Machine-learning estimates, not calculations

estimated r2SCAN+rVV10 gives C2/m HgCdO2(100) on Cmcm CaSO4(100) a work of separation of 0.8 J/m².

estimated r2SCAN+rVV10 predicts that Y2C(0001) on a ZrRu(110) substrate has a work of separation of 2.8 J/m².

estimated r2SCAN+rVV10 predicts that R-3m Ba3V2O8(01-12) on Pm-3m TlBr(110) has a work of separation of 0.7 J/m².

estimated r2SCAN+rVV10 predicts that Fm-3m CoSi2(110) on Pm-3m SrTiO3(110) (remark: this method failed a lab check: work of separation) has a work of separation of 1.8 J/m².

estimated r2SCAN+rVV10 gives P6222 NbSi2(10-10) on Pm-3m SrHg(100) a work of separation of 2.4 J/m².

estimated r2SCAN+rVV10 predicts that Li-terminated LiAlO2(101) covered by Ca(001) (remark: this method failed a lab check: a work of adhesion's change between two substrates) has a work of separation of 0.7 J/m².

estimated r2SCAN+rVV10 predicts that Na2O(111) covered by Zr(0001) (remark: this method failed a lab check: a work of adhesion's change between two substrates) has a work of separation of 0.7 J/m².

estimated r2SCAN+rVV10 predicts that MgH2(110) on a cubic LaAlO3(110) substrate has a work of separation of 1.5 J/m².

estimated r2SCAN+rVV10 predicts that Al-terminated Ti3AlC2(0001) covered by Pb(001) (remark: this method has passed no lab check, and failed one on pairs that react) has a work of separation of 1.2 J/m².

estimated r2SCAN+rVV10 predicts that Ge2As2Te5(0001) on a Bi2Te2S(0001) substrate has a work of separation of 0.3 J/m².

estimated r2SCAN+rVV10 gives rhombohedral CuAlO2(11-20) on a SrTiO3(100) substrate a work of separation of 1.6 J/m².

estimated r2SCAN+rVV10 predicts that ScAl3(111) on a Pd4S(100) substrate has a work of separation of 4.3 J/m².

estimated r2SCAN+rVV10 gives PtGe(001) on a Dy(10-10) substrate a work of separation of 3.7 J/m².

estimated r2SCAN+rVV10 predicts that cubic BN(110) on a NaH(100) substrate has a work of separation of 0.5 J/m².

estimated r2SCAN+rVV10 predicts that Ti2InN(0001) on a Cu3TaSe4(110) substrate (remark: this method failed a lab check: work of separation) has a work of separation of 2 J/m².

estimated r2SCAN+rVV10 predicts that Fm-3m LaSb(100) on Cmcm YSi(111) has a work of separation of 1.3 J/m².

estimated r2SCAN+rVV10 gives Pnma SrHfO3(001) on I4/mmm K2MgH4(001) a work of separation of 0.4 J/m².

estimated r2SCAN+rVV10 gives LaPt2(111) on a V3Si(110) substrate a work of separation of 3.7 J/m².

estimated r2SCAN+rVV10 gives LaCd(111) on a MoN(11-20) substrate a work of separation of 3 J/m².

estimated r2SCAN+rVV10 predicts that P63/mmc La(0001) on P213 PtAl(111) has a work of separation of 3.6 J/m².

estimated r2SCAN+rVV10 predicts that SrF2(110) covered by Ag(001) (remark: this method failed a lab check: a work of adhesion's change between two substrates) has a work of separation of 0.5 J/m².

estimated r2SCAN+rVV10 gives RbLaO2(0001) on a CaPtO3(010) substrate a work of separation of 1 J/m².

estimated r2SCAN+rVV10 gives Os(10-11) on a ScSi(111) substrate a work of separation of 5.3 J/m².

estimated r2SCAN+rVV10 gives Bi12SiO20(110) on an AlF3(10-14) substrate a work of separation of 0.9 J/m².

estimated r2SCAN+rVV10 predicts that RbAu(110) on a LaInO3(110) substrate has a work of separation of 0.9 J/m².

estimated r2SCAN+rVV10 predicts that P4/mmm CoPt(101) on I41md TaP(103) has a work of separation of 3.1 J/m².

estimated r2SCAN+rVV10 gives Fd-3m LuRh2(100) on Fm-3m LaSb(100) a work of separation of 2.2 J/m².

estimated r2SCAN+rVV10 gives Pm-3m YMg(111) on Pm-3m ScPd3(100) a work of separation of 3.3 J/m².

estimated r2SCAN+rVV10 predicts that Ag2BaSnS4(100) on a MgTe(11-20) substrate has a work of separation of 0.7 J/m².

estimated r2SCAN+rVV10 predicts that Fm-3m Co2MnSi(110) on Fm-3m ThGe(100) has a work of separation of 2.8 J/m².

estimated r2SCAN+rVV10 predicts that Pa-3 PdSb2(110) on I4/mmm WSi2(001) has a work of separation of 2.2 J/m².

estimated r2SCAN+rVV10 predicts that Cs(100) on a HfN(100) substrate has a work of separation of 0.4 J/m².